Machine-learning estimates, not calculations

Crystal & Symmetry & System & Functional & Remark & Result \\
\hline
zinc-blende GaAs & - & Cu at a site normally held by Ga paired with La at a site normally held by Ga at nearest-neighbour distance & estimated HSE06 & - & complex binding energy for total charge -1 0.18 eV \\
zircon-type ZrSiO4 & - & As_Zr substitutional defect and one Cu atom in an interstitial position side by side & ML-HSE06 & - & binding energy associated with As_Zr(-1) + Cu_i(0) → As_Zr–Cu_i(-1) 2.09 eV \\
monoclinic HfO2 & - & Ti substituting for Hf next to a Hf interstitial & ML-HSE06 & - & neutral binding energy 2.66 eV \\
zincite (ZnO) & - & substitutional Ca on the Zn site in the first coordination shell of Cu occupying one Zn site & ML-HSE06 & - & complex binding energy for total charge +1 0.08 eV \\
zinc-blende GaP & - & Nb_Ga-Fe_i complex & surrogate HSE06 & - & binding energy (positive if they attract) (Nb_Ga(-1) + Fe_i(0) → Nb_Ga–Fe_i(-1)) 0.51 eV \\
θ-Al2O3 & C2/m & Hf on Al's site next to interstitial Co & surrogate HSE06 & shallow levels aren't counted & transition level above valence band (+2/+1) 4.47 eV \\
α-quartz SiO2 & - & nearest-neighbor pair of interstitial sodium and substitutional magnesium on the silicon sublattice & ML-estimated HSE06 & - & binding energy (positive if they attract) (Mg_Si(-2) + Na_i(+1) → Mg_Si–Na_i(-1)) 2.6 eV \\
zinc-blende GaSb & - & -1 state of mobile interstitial Br & surrogate HSE06 & - & migration barrier 0.94 eV \\
wurtzite AlN & - & As on N's site next to Sn on Al's site & surrogate HSE06 & - & binding energy (positive if they attract) (As_N(+3) + Sn_Al(+1) → As_N–Sn_Al(+4)) -1.23 eV \\
4H-SiC & - & nearest-neighbor pair of a Co interstitial and Ti substituting for C & estimated HSE06 & - & binding energy (positive if they attract) (between neutral defects) 0.81 eV \\
rutile TiO2 & - & Fe_Ti-N_O complex & estimated HSE06 & - & association energy for Fe_Ti(-1) + N_O(+4) → Fe_Ti–N_O(+3) 0.63 eV \\
Y2O3 & - & O-site As with an adjacent O vacancy in charge state -1, bixbyite & ML-predicted r2SCAN & - & migration barrier 2.59 eV \\